# Surrogate-model predictions for real and hypothetical materials

crystal & symmetry & system & functional & antisite pair formation energy (nearby sites) [eV] \\
\hline
Al(SO$_{4}$)F & C2/c & F–Al exchange defect, charge: 0 & ML-r²SCAN & 9.21 \\
Tl$_{2}$BiInS$_{4}$ & C2/m & In–Tl exchange defect, charge: 0 & ML-r2SCAN+rVV10 & 1.54 \\
Sr16Al24O48Se3I & F-43m & I and Se on each other's sites, charge: 0 & ML-r2SCAN+U & 0.16 \\
Ni7S2 & P21/c & Ni and S on each other's sites, charge: 0 & ML-r²SCAN & 2.14 \\
barium telluride & Cmcm & Te–Ba exchange defect, charge: 0 & ML-r²SCAN & 6.31 \\
LaAg$_{2}$ & I4/mmm & Ag–La exchange defect, charge: 0 & ML-r²SCAN & 2.26 \\
Li$_{3}$InN$_{2}$ & Ibam & In–Li exchange defect, charge: 0 & ML-r²SCAN & 1.50 \\
Mg$_{7}$Ga$_{3}$Sb$_{3}$S$_{7}$ & Pmm2 & Sb–Mg exchange defect, charge: 0 & ML-r2SCAN+rVV10 & 2.84 \\
YCo & Pm$\bar{3}$m & Co–Y exchange defect, charge: 0 & ML-r²SCAN & 3.60 \\
strontium metavanadate & P$\bar{3}$1m & V–Sr exchange defect, charge: 0 & ML-r²SCAN & 4.71 \\
Sr$_{3}$CaRhTa$_{6}$ & R$\bar{3}$c & Sr–Ca exchange defect, charge: 0 & ML-r²SCAN & 0.16 \\
CuAu$_{2}$Cl$_{8}$ & P2$_{1}$/c & Au–Cu exchange defect, charge: 0 & ML-r²SCAN & 0.98 \\